Estimates, from a fitted model

For each compound: ML-estimated band gap energy [eV]; ML-estimated incompressibility [GPa]; ML-estimated Debye θ [K]; ML-estimated thermal conductivity [W/(cm K)]
Ag3Zn0.2Co0.8C6N6: 4.0 27.1 200 0.0147
aluminum chromate (Al2Cr3O12): 2.4 41.8 463 0.054
Ba0.75O3SiSr0.25: 6.5 76 406 0.0161
Sr2MnP4H6O16: 5.7 58 431 0.0155
Zn0.08Cd0.92GeAs2: 0.66 68 251 0.0424
Sr2FeAsO6: 2.3 158 480 0.0411
Cs2SnBr0.59Cl5.41: 4.2 10.7 131 0.0064
Na2.7Li0.3Co2SbO6: 2.3 110 474 0.0260
Mg2ErRuO6: 1.3 153 510 0.0316
CsSmCdS3 [No. 63]: 3.1 28.6 196 0.0103
InTe0.5Se0.5: 0.78 32.2 163 0.0193
Rb2CuO2: 1.7 36.1 217 0.0172
Ag3Pb0.1Co1.9SbO6: 1.7 129 304 0.0229
Nb0.1Zr0.9O2: 3.7 185 549 0.0373
ZnSn0.2Si0.8Sb2: 0.9 59 273 0.054
LiHf2N3: 2.2 172 463 0.076
Ta2Ni0.3Cu0.7O6: 2.6 204 435 0.0324
Sc3CuGeS7: 1.9 76 350 0.0162
NaGd2AgS4: 2.4 58 251 0.0122
TiTlFeO5: 2.0 151 406 0.0290
CdGa8SnTe14Se4: 1.1 31.2 193 0.0099
Pb0.3Hg0.7O: 2.1 41.8 148 0.0127
CaBa2N2: 1.4 46.9 217 0.0140
Ce0.6Eu0.4O1.925: 3.0 186 416 0.068